monoclinic ScPtPd [C2/m] by ML-r²SCAN → volume-normalised absorption cross-section of a small spherical particle in water over 700–1350 nm 5.23 μm²/μm³
cubic HfV7N8 [Fm-3m], neutral N vacancy by ML-r²SCAN → change in net spin moment caused by a single vacancy 0.094 μB